Estimated by a model fitted to DFT

| formula | method | remark | work of separation [J/m²] |
|---|---|---|---|
| SrNbO$_3$ (010) [Pnma] on a lanthanum fluoride selenide (10-10) [P6$_3$/mmc] substrate | ML-estimated r2SCAN+rVV10 | this method failed a lab check: work of separation | 1.25 |
| ruthenium aluminide (110) [Pm-3m] on a copper(I) iodide (110) [F-43m] substrate | ML-estimated r2SCAN+rVV10 | this method failed a lab check: work of separation | 1.37 |
| beryllium oxide (10-10) [P6$_3$mc] on a strontium dialuminate (100) [C2/c] substrate | ML-estimated r2SCAN+rVV10 | - | 0.97 |
| R-3m PtCoO2(0001) on Im-3m Na(111) | ML-estimated r2SCAN+rVV10 | - | 3.61 |
| TbHg (100) [Pm-3m] on a titanium carbide (100) [Fm-3m] substrate | ML-estimated r2SCAN+rVV10 | - | 2.61 |
| P63/mmc Hf(10-10) on Pbcn W2C(010) | ML-estimated r2SCAN+rVV10 | - | 5.64 |
| cobalt(II,III) oxide (100) [Fd-3m] on a lithium fluoride (100) [Fm-3m] substrate | ML-estimated r2SCAN+rVV10 | - | 0.84 |
| Im-3m Ra(110) on P42/nmc ZrO2(001) | ML-estimated r2SCAN+rVV10 | this method failed a lab check: work of separation | 0.94 |
| niobium phosphide (001) [I4$_1$md] on a SrMg$_2$Bi$_2$ (10-11) [P-3m1] substrate | ML-estimated r2SCAN+rVV10 | this method failed a lab check: work of separation | 1.86 |
| Fm-3m NiSi2(111) on Pnnm InS(010) | ML-estimated r2SCAN+rVV10 | this method failed a lab check: work of separation | 1.24 |
| aluminum diboride (10-12) [P6/mmm] on a scandium monogermanide (111) [Cmcm] substrate | ML-estimated r2SCAN+rVV10 | - | 2.02 |
| dicobalt boride (101) [I4/mcm] on a CaZn$_2$P$_2$ (10-11) [P-3m1] substrate | ML-estimated r2SCAN+rVV10 | this method failed a lab check: work of separation | 2.17 |
| Pnma CaTiO3(100) on Fm-3m Cs2ZrCl6(110) | ML-estimated r2SCAN+rVV10 | - | 0.41 |
| Cmcm LaRh(001) on Pm-3m VRh3(100) | ML-estimated r2SCAN+rVV10 | - | 3.33 |
| osmium (0001)/BaO-terminated barium zirconate (001) | ML-estimated r2SCAN+rVV10 | this method failed a lab check: a work of adhesion's change between two substrates | 0.73 |
| lithium antimonide (110) [Fm-3m] on a RbLaO$_2$ (10-14) [R-3m] substrate | ML-estimated r2SCAN+rVV10 | - | 0.53 |
| molybdenum monocarbide (10-11) [P-6m2] on a germanium selenide (100) [Pnma] substrate | ML-estimated r2SCAN+rVV10 | this method failed a lab check: work of separation | 2.15 |
| yttrium oxyorthogermanate (20-1) [C2/c] on a Ca$_2$ZnN$_2$ (110) [I4/mmm] substrate | ML-estimated r2SCAN+rVV10 | - | 1.25 |
| iridium (110) [Fm-3m] on a Co$_2$FeSi (111) [Fm-3m] substrate | ML-estimated r2SCAN+rVV10 | - | 5.5 |
| Fm-3m TaN(100) on Pnma Nb2C(100) | ML-estimated r2SCAN+rVV10 | - | 3.79 |
| nickel monosilicide (001) [Pnma] on a Ta$_2$Se (001) [P4/nmm] substrate | ML-estimated r2SCAN+rVV10 | - | 0.92 |
| titanium monoxide (001) [C2/m] on a TiRu (100) [Pm-3m] substrate | ML-estimated r2SCAN+rVV10 | - | 3.31 |
| neodymium antimonide (100) [Fm-3m] on a ScPt (110) [Pm-3m] substrate | ML-estimated r2SCAN+rVV10 | - | 1.48 |
| iridium oxide (101) [P4$_2$/mnm] on an ytterbium disilicide (11-20) [P6/mmm] substrate | ML-estimated r2SCAN+rVV10 | - | 3.06 |